Within ML-r²SCAN, LaNiAu9 (P63/mmc) is found to have a bulk modulus of 130 GPa.